crystal	system	method	E_sol relative to the pure solute element [eV]
Pt (platinum)	dilute Ge solute	ML-r²SCAN	-0.7